Estimated by a model fitted to DFT

[ML-estimated HSE06] wurtzite GaN, Ti_Ga-Cr_i complex: defect-pair binding energy for Ti_Ga(+1) + Cr_i(+1) → Ti_Ga–Cr_i(+2) = -0.15 eV
[ML-HSE06] 4H-SiC (P63mc), Al_C-Se_Si pair: binding energy (positive if they attract) (Al_C(-1) + Se_Si(+1) → Al_C–Se_Si(0)) = 1.71 eV
[ML-estimated HSE06] diamond cubic Si (Fd-3m), substitutional Pd on the Si site with S substituting for Si as its nearest neighbour: binding energy (positive if they attract) (Fermi level at the valence band's top) = 0.83 eV
[surrogate HSE06] rhombohedral LaAlO3 (R-3c), N on the O sublattice next to Cl on the O sublattice: binding energy (positive if they attract) (Fermi level at the conduction band's bottom) = 0.28 eV
[surrogate HSE06] α-Al2O3, single N atom replacing O with the Fe interstitial as its nearest neighbour: binding energy (Fermi level at the conduction band's bottom) = 0.28 eV
[surrogate HSE06] SiGe, ordered as zinc blende (the real alloy is random), Ga on Si's site next to Sn on Si's site: complex binding energy with E_F at mid-gap = -0.02 eV
[surrogate HSE06] zinc-blende GaAs (F-43m), complex of substitutional Ga on the As sublattice and a Re_Ga substitution: binding energy of the complex formed via Ga_As(0) + Re_Ga(+1) → Ga_As–Re_Ga(+1) = 1.32 eV
[ML-HSE06] wurtzite AlN, nearest-neighbour configuration of Si on the Al sublattice and interstitial C: binding energy for Si_Al(+1) + C_i(+1) → Si_Al–C_i(+2) = -0.34 eV
[ML-predicted HSE06] α-quartz SiO2 (P3221), Li_Si-Y_Si complex: binding energy of the complex formed via Li_Si(0) + Y_Si(0) → Li_Si–Y_Si(0) = 3.28 eV
[ML-HSE06] crystalline InGaZnO4, with Ga and Zn ordered in rows, Ba at a site normally held by Ga in the first coordination shell of substitutional K on the In site: binding energy (positive if they attract) (Fermi level at mid-gap) = 0.07 eV
[estimated HSE06] wurtzite BeO, interstitial hydrogen paired with a sodium interstitial: charge-neutral pair binding energy = 5.25 eV
[ML-estimated HSE06] β-Si3N4, S-on-N substitution as a nearest neighbour of Sn substituting for Si: pair binding energy for a Fermi level at the conduction band's bottom = -0.05 eV
[ML-predicted HSE06] m-HfO2, Sr on the Hf site beside a B atom occupying a Hf site: binding energy of the complex formed via B_Hf(0) + Sr_Hf(0) → B_Hf–Sr_Hf(0) = 2 eV
[ML-estimated HSE06] Cu2O (Pn-3m), Ta on Cu's site next to interstitial vanadium (V, which isn't a vacancy): pairing energy (isolated defects minus complex) for Ta(Cu)^• + vanadium(i)^× ⇌ (Ta(Cu)-vanadium(i))^• = 1.22 eV
[ML-HSE06] cubic BN, O on N's site next to Sb on B's site: pair binding energy (O_N(+1) + Sb_B(+1) → O_N–Sb_B(+2)) = 0.23 eV
[surrogate HSE06] bixbyite Sc2O3, Ge substituting for Sc next to Lu on the Sc site: energy released by the reaction Ge_Sc(-3) + Lu_Sc(0) → Ge_Sc–Lu_Sc(-3) = 0.13 eV